Estimated by a model fitted to DFT

surrogate HSE06 predicts that B at a site normally held by Si in the first coordination shell of one F atom in place of a host Ge atom in zinc-blende SiGe (space group F-43m) (an ordered alloy) has a complex binding energy, B_Si(-1) + F_Ge(+1) → B_Si–F_Ge(0) of 0.82 eV. ML-estimated HSE06 predicts that interstitial N beside a Sc_C substitution in 4H-SiC has an energy lowering upon pairing, Sc_C(-1) + N_i(-1) → Sc_C–N_i(-2) of 0.09 eV.